Surrogate-model predictions for materials that may not exist

Calculations on Mg on Al's site in Al4Sb3As (I-42m) with ML-r2SCAN+rVV10 with HSE06 band edges (remark: further charges may be stable) yield a transition level above valence band (0/-1) of 0.04 eV.

Calculations on Nb_Hf in ordered Hf0.75Zr0.25O2 (I-42m, No. 121) with ML-r2SCAN with HSE06 band edges (remark: further charges may be stable) yield a transition level above valence band (0/-1) of 4.41 eV.

Calculations on Sn_Bi in Bi2O2S (bismuth oxysulfide) (R-3m, No. 166) with ML-DD-RSH-CAM (remark: further charges may be stable) yield a transition level above valence band (0/-1) of 1.09 eV.

With ML-r2SCAN+rVV10 with HSE06 band edges, we obtain for Mg_In in AgZnInTe3 (Cm, No. 8) (remark: further charges may be stable) a transition level above valence band (0/-1) of 0.03 eV.

With ML-r2SCAN with HSE06 band edges, we obtain for O_i in Ba4AgGaO6 (Cmcm, No. 63) (remark: further charges may be stable) a transition level above valence band (0/-1) of 1.49 eV.

With ML-HSE06, we obtain for N_i in Ti3O3N2 (Cm, No. 8) (remark: further charges may be stable) a transition level above valence band (0/-1) of 1.82 eV.

With ML-r2SCAN with HSE06 band edges, we obtain for V_Ga in Ga15BN16 (Im-3m, No. 229) (remark: further charges may be stable) a transition level above valence band (0/-1) of 0.44 eV.

With ML-DD-RSH-CAM, we obtain for I_Se in Ba3InSe4Br (I4/mcm, No. 140) (remark: further charges may be stable) a transition level above valence band (0/-1) of 3.10 eV.

Calculations on V_O in Sr2InNbO6 (P-1, No. 2) with ML-r2SCAN with HSE06 band edges (remark: further charges may be stable) yield a transition level above valence band (0/-1) of 4.39 eV.

Calculations on Mg_Sc in TlScSeS (R3m, No. 160) with ML-r2SCAN+rVV10 with HSE06 band edges (remark: further charges may be stable) yield a transition level above valence band (0/-1) of 0.00 eV.

With ML-DD-RSH-CAM, we obtain for Sc_Sr in SrMg3SiN4 (I41/a, No. 88) (remark: further charges may be stable) a transition level above valence band (0/-1) of 4.19 eV.

With ML-DD-RSH-CAM, we obtain for H_i in CaMgGe (Pnma, No. 62) (remark: further charges may be stable) a transition level above valence band (0/-1) of 0.00 eV.